| Formula | Space group | Method | Remark | Result |
|---|---|---|---|---|
| MgNb4C4 | Imm2, orthorhombic | ML-DFT (r2SCAN) | - | universal anisotropy index 0.4 |
| SrY4Zn7Cu3 | P-3m1, trigonal | ML-DFT (r2SCAN) | - | resistivity times mean free path 18 ×10⁻¹⁶ Ω m² |
| RuZn3/AlGaN2 (10-10) Schottky contact | - | ML-r2SCAN with HSE06 band edges | this method failed a lab check | hole barrier 2.2 eV |
| Pb3O(PrO3)F | Pbcm, orthorhombic | ML-r2SCAN+rVV10 | - | distance to the next conduction band 0.2 eV |